# Machine-learning estimates for possibly hypothetical materials (not simulated directly)

* Sr2InAlO5 (Cmc21): ML-r2SCAN meta-GGA (remark: without LO-TO splitting) highest Γ-point phonon frequency 773 cm-1
* LaSiP2OF2 (C2/c): ML-r2SCAN meta-GGA (remark: without LO-TO splitting) highest Γ-point phonon frequency 850 cm-1
* Mn2VSbO6 (Pnma): ML-r2SCAN meta-GGA (remark: without LO-TO splitting) highest Γ-point phonon frequency 771 cm-1
* N2Te2O7 (P2/c): ML-r2SCAN meta-GGA (remark: without LO-TO splitting) highest Γ-point phonon frequency 1580 cm-1
* Cu2FeBSe4 (I-4): ML-r2SCANh (remark: without LO-TO splitting) highest Γ-point phonon frequency 547 cm-1
* As2P20Pt3 (Cm): ML-r2SCAN meta-GGA (remark: without LO-TO splitting) highest Γ-point phonon frequency 512 cm-1
* Ca2Pt2Ga (C2/c): ML-r2SCAN meta-GGA (remark: without LO-TO splitting) highest Γ-point phonon frequency 235 cm-1
* alpha-BaCr2O7: ML-r2SCAN+U (remark: without LO-TO splitting) highest Γ-point phonon frequency 1038 cm-1
* Mn2In4SiAs4S8 (C2/c): ML-r2SCAN meta-GGA (remark: without LO-TO splitting) highest Γ-point phonon frequency 506 cm-1
* Ba2NdNbO6 (Cmme): ML-r2SCAN meta-GGA (remark: without LO-TO splitting) highest Γ-point phonon frequency 814 cm-1
* Sr4Sb2O (I4mm): ML-r2SCAN+rVV10 (remark: without LO-TO splitting) highest Γ-point phonon frequency 295 cm-1
* FeGe12As8Pd3 (I4mm): ML-r2SCAN+rVV10 (remark: without LO-TO splitting) highest Γ-point phonon frequency 280 cm-1
* Mn2SeO4 (P31): ML-r2SCAN+U (remark: without LO-TO splitting) highest Γ-point phonon frequency 779 cm-1
* SrSi(BO3)2 (Cmce): ML-DFT (PBEsol) (remark: without LO-TO splitting) highest Γ-point phonon frequency 1285 cm-1
* Ba3TiO5 (Cm): ML-r2SCAN meta-GGA (remark: without LO-TO splitting) highest Γ-point phonon frequency 735 cm-1
* ZnHgTe2 (C2/c): ML-r2SCANh (remark: without LO-TO splitting) highest Γ-point phonon frequency 204 cm-1
* In3Ag3Ge7Te6Se12 (I-4): ML-r2SCAN+rVV10 (remark: without LO-TO splitting) highest Γ-point phonon frequency 262 cm-1
* Pb25Mg7O8S24 (R3m): ML-r2SCAN+rVV10 (remark: without LO-TO splitting) highest Γ-point phonon frequency 474 cm-1
* Ca7HfV4O16 (P21): ML-r2SCAN+U (remark: without LO-TO splitting) highest Γ-point phonon frequency 768 cm-1
* Mg6Fe3Cu3TeS14 (P213): ML-r2SCAN meta-GGA (remark: without LO-TO splitting) highest Γ-point phonon frequency 383 cm-1
* Ba2LuHf4AsW2O18 (Fm-3m): ML-PBE0 (remark: without LO-TO splitting) highest Γ-point phonon frequency 876 cm-1
* ZrTiSe4 (I41/a): ML-r2SCAN meta-GGA (remark: without LO-TO splitting) highest Γ-point phonon frequency 292 cm-1
* Zn2ZrO4 (Pnma): ML-HSEsol (remark: without LO-TO splitting) highest Γ-point phonon frequency 758 cm-1
* Sr5Sb3F (I4/mcm): ML-r2SCAN meta-GGA (remark: without LO-TO splitting) highest Γ-point phonon frequency 270 cm-1
* ScAsO4 (I-4): ML-r2SCAN meta-GGA (remark: without LO-TO splitting) highest Γ-point phonon frequency 915 cm-1
* Sb7S8 (P-1): ML-r2SCAN meta-GGA (remark: without LO-TO splitting) highest Γ-point phonon frequency 316 cm-1
* YDyV2O8 (I-4m2): ML-r2SCAN meta-GGA (remark: without LO-TO splitting) highest Γ-point phonon frequency 923 cm-1
* MgSb4Se7 (P-3m1): ML-r2SCAN meta-GGA (remark: without LO-TO splitting) highest Γ-point phonon frequency 259 cm-1
* Cr2C (P-31m): ML-r2SCAN meta-GGA (remark: without LO-TO splitting) highest Γ-point phonon frequency 701 cm-1
* Cu2MgSiSeS3 (Pmn21): ML-r2SCAN meta-GGA (remark: without LO-TO splitting) highest Γ-point phonon frequency 499 cm-1
* Ru3SeS5 (P212121): ML-r2SCAN+rVV10 (remark: without LO-TO splitting) highest Γ-point phonon frequency 449 cm-1
* Sr16Ca8TiSi7O40 (P4/ncc): ML-r2SCAN meta-GGA (remark: without LO-TO splitting) highest Γ-point phonon frequency 1004 cm-1